ML-r²SCAN gives the WTa2BaO6 (0001) surface [P-62m, #189] an ionisation energy of 1.6 eV.
ML-r²SCAN predicts that YScIn2 [P-3m1] has an average linear thermal expansion coefficient at 300 K of 14 ×10⁻⁶ K⁻¹.
ML-r²SCAN+rVV10 with HSE06 band edges predicts that rhombohedral NaScO2(0001)/tetragonal AgGaTe2(103) has a valence band offset ΔE_v (positive if lower in AgGaTe2) of -0.4 eV.
ML-r²SCAN+U+rVV10 gives PtCeBa2O6 [Fm-3m, #225] a ΔH_f of -2.7 eV per atom.
ML-r²SCAN predicts that YGeNiZr2 [I-4m2, #119] has a modulus of rigidity (G) of 40 GPa.
ML-r²SCAN gives Ta2TiBaO8 [P3, #143] a bulk elastic modulus of 90 GPa.
ML-r²SCAN+rVV10 with HSE06 band edges predicts that TiAl(101) on ZnTiO3(10−14) (ilmenite type) has an electron barrier height of 0.9 eV.
ML-r²SCAN gives Pt8Y3Rb [R3m, #160] a modulus of rigidity (G) of 64 GPa.
ML-HSE gives the WYN3 (110) surface [C2/c, #15] (from the bulk band edges) an ionisation energy of 6.3 eV.
ML-r²SCAN and r²SCAN+rVV10 predicts that CoSb2Cl12 [P-1, #2] has a static dielectric constant κ of 5.2.
ML-r²SCAN+rVV10 gives orthorhombic MoO3(100) with a tetragonal CuBSe2(101) overlayer (remark: this method failed a lab check) a work of separation W_sep of 0.5 J/m².
ML-HSE06 + SOC predicts that GaAs0.875P0.125/AlP on GaAs(001) (remark: this method failed a lab check) has a valence band offset ΔE_v (positive if lower in AlP) of 0.9 eV.
ML-r²SCAN predicts that PtMg3O5 [Pmma, #51] has a ΔH_f of -2.2 eV per atom.
ML-r²SCAN+rVV10 gives KBaAs [P63/mmc] a ΔH_f of -1.0 eV per atom.
ML-r²SCAN+rVV10, quasi-harmonic to first order gives ZnCu2GeS4 [Pmn2_1, #31] a r²SCAN orientation-averaged coefficient of linear thermal expansion at 300 K of 10 ×10⁻⁶ K⁻¹.
ML-r²SCAN predicts that the LiGe2N3 (100) surface [Pbcn, #60] has an ionisation energy of 5.5 eV.
ML-r²SCAN+rVV10 with HSE06 band edges gives the TaN(10-11) [P-62m]/cubic NaBr(110) contact (remark: this method failed a lab check) an electron barrier height of 1.3 eV.
ML-r²SCAN+rVV10 and HSE06 predicts that MnO6F2 [C2/m] has a static dielectric constant κ of 5.7.
ML-r²SCAN gives the (0001) surface of CaCuPb [P63/mmc] a work function Φ of 2.2 eV.
ML-HSE predicts that the Sr5GeP2 (210) surface [Pna2_1, #33] (from the bulk band edges) has an ionisation energy of 2.8 eV.
ML-r²SCAN predicts that the Ac2CS (111) surface [P4/nmm, #129] has a work function Φ of 2.3 eV.
ML-r²SCAN+rVV10 gives Ba3Ga2Te6 [C2/m] (remark: without LO-TO splitting) a highest phonon wavenumber at q = 0 (without LO–TO splitting) of 230 cm⁻¹.
ML-r²SCAN predicts that Sn3C [Pnma, #62] (remark: without LO-TO splitting) has a highest phonon wavenumber at q = 0 (without LO–TO splitting) of 827 cm⁻¹.
ML-r²SCAN predicts that Ti3Cd on amorphous ZrO2 with 2 O/nm² between them (remark: a learned potential made the glass; this method failed a lab check) has an effective work function of 3.6 eV.